Approximate values from a learned model (not simulated directly):

LiLa<sub>3</sub>ZnNiS<sub>7</sub> in P6<sub>3</sub>/mmc / ML-r2SCAN+rVV10 / elastic tensor component C<sub>44</sub>: 24.3 GPa
Sr<sub>6</sub>Sc<sub>6</sub>Zn<sub>14</sub>Ag<sub>7</sub>B<sub>3</sub> in P6<sub>3</sub>/mmc / ML-DFT (r2SCAN) / maximum plasma frequency: 2.66 eV